crystal & theory & remark & result \\
\hline
Mo3Ge on β-Ga2O3(100) & ML-DFT-r2SCAN & - & interface energy 1.65 J/m² \\
amorphous Mo$_7$Si$_{55}$B$_{38}$ (2.448 g/cc) & ML-DFT-r2SCAN & a learned potential made the glass & static dielectric constant 21.3 \\